Machine-learning estimates, not calculations

- NdZn(111) [Pm-3m]/RbTbS2(10-14) [R-3m] interface: ML-r²SCAN+rVV10 (remark: this method failed a lab check: work of separation) work of separation 1.31 J/m²
- ZnTe(110) [F-43m]/CaCl2(110) [Pnnm] interface: ML-r²SCAN+rVV10 work of separation 0.27 J/m²
- GdGaO3(001) [Pnma]/CaF2(110) [Fm-3m] interface: ML-r²SCAN+rVV10 work of separation 1.55 J/m²
- RbPrSe2(0001) [R-3m]/SrZn2As2(0001) [P-3m1] interface: ML-r²SCAN+rVV10 work of separation 0.48 J/m²
- Cd(0001) [P6_3/mmc]/PtIn2(110) [Fm-3m] interface: ML-r²SCAN+rVV10 work of separation 1.34 J/m²
- PrH2(110) [Fm-3m]/TiAl(110) [P4/mmm] interface: ML-r²SCAN+rVV10 work of separation 1.61 J/m²
- V6Si5(011) [Ibam]/YGa2(0001) [P6/mmm] interface: ML-r²SCAN+rVV10 work of separation 2.63 J/m²
- VRh3(100) [Pm-3m]/Y2C3(100) [I-43d] interface: ML-r²SCAN+rVV10 work of separation 3.09 J/m²
- P21/c Pd7Se2(10-1) on I4/mcm Mo2B(101): ML-r²SCAN+rVV10 work of separation 4.19 J/m²
- LaBi(100) [Fm-3m]/Ge(111) [Fd-3m] interface: ML-r²SCAN+rVV10 (remark: this method failed a lab check: work of separation) work of separation 1.34 J/m²
- Fe4N(100) [Pm-3m]/CaWO4(101) [I4_1/a] interface: ML-r²SCAN+rVV10 (remark: this method failed a lab check: work of separation) work of separation 0.73 J/m²
- LaSn3(110) [Pm-3m]/MgSb2O6(001) [P4_2/mnm] interface: ML-r²SCAN+rVV10 (remark: this method failed a lab check: work of separation) work of separation 3.13 J/m²
- KNiF3(100) [Pm-3m]/FeP2(101) [Pnnm] interface: ML-r²SCAN+rVV10 work of separation 0.9 J/m²
- Ag2O3(010) [Fdd2]/ZrO2(100) [P4_2/nmc] interface: ML-r²SCAN+rVV10 work of separation 2.35 J/m²
- R32 Ni3Se2(10-11) on I41/amd Mg2NF(001): ML-r²SCAN+rVV10 (remark: this method failed a lab check: work of separation) work of separation 1.29 J/m²
- Mg(0001) [P6_3/mmc]/PtSn(10-10) [P6_3/mmc] interface: ML-r²SCAN+rVV10 work of separation 1.65 J/m²